Machine-learning estimates, not calculations

When Ca₃VN₃ (100) (Cmcm) covered by SrMg (110) (Pm-3m) is calculated with surrogate r²SCAN+rVV10 (remark: this method failed a lab check: work of separation), the work of separation is 0.8 J/m². We ran surrogate r²SCAN+rVV10 on AgAlS₂ (110) (I-42d) covered by HfSi (110) (Pnma) (remark: this method failed a lab check: work of separation) and found that its work of separation is 1.4 J/m². We ran surrogate r²SCAN+rVV10 on Pt₂Si (101) (I4/mmm) covered by Au (100) (Fm-3m) and found that its work of separation is 2.4 J/m². When InAs (100) (F-43m) covered by Hf (10-11) (P6₃/mmc) is calculated with surrogate r²SCAN+rVV10 (remark: this method failed a lab check: work of separation), the work of separation is 2.7 J/m². When Cr₅B₃ (101) (I4/mcm) covered by Cu₃Au (110) (Pm-3m) is calculated with surrogate r²SCAN+rVV10, the work of separation is 3.9 J/m². When I4/mcm Hf2Si(211) on R-3m NaInSe2(01-12) is calculated with surrogate r²SCAN+rVV10 (remark: this method failed a lab check: work of separation), the work of separation is 1.8 J/m². We ran surrogate r²SCAN+rVV10 on the CuPd (110)/B-terminated HfB₂ (0001) interface (remark: this method has passed no lab check, and failed one on pairs that react) and found that its work of separation is 4.1 J/m². When MoP (0001) (P-6m2) covered by V₂GaC (0001) (P6₃/mmc) is calculated with surrogate r²SCAN+rVV10, the work of separation is 5.7 J/m². We ran surrogate r²SCAN+rVV10 on C2/m Ga2O3(100) on Pna21 BeSiN2(100) and found that its work of separation is 1.8 J/m². When Ni(001) on Cu2O(111) (cuprite structure) is calculated with surrogate r²SCAN+rVV10 (remark: this method failed a lab check: a work of adhesion's change between two substrates), the work of separation is 2.6 J/m². We ran surrogate r²SCAN+rVV10 on LuMg (111) (Pm-3m) covered by Ir (100) (Fm-3m) and found that its work of separation is 4.9 J/m². We ran surrogate r²SCAN+rVV10 on Pm-3m FeRh(111) on P6/mmm LaCu2(10-11) and found that its work of separation is 3 J/m². We ran surrogate r²SCAN+rVV10 on the Ti (0001)/MgF₂ (101) interface (remark: this method failed a lab check: a work of adhesion's change between two substrates) and found that its work of separation is 1.2 J/m². We ran surrogate r²SCAN+rVV10 on BiGaO₃ (100) (Pcca) covered by AlTi₄N₃ (0001) (P6₃/mmc) (remark: this method failed a lab check: work of separation) and found that its work of separation is 4.2 J/m². When Fm-3m Ir2P(111) on Fm-3m SrF2(111) is calculated with surrogate r²SCAN+rVV10 (remark: this method failed a lab check: work of separation), the work of separation is 0.5 J/m². When YCu₅ (11-21) (P6/mmm) covered by TaB₂ (10-11) (P6/mmm) is calculated with surrogate r²SCAN+rVV10, the work of separation is 3.2 J/m².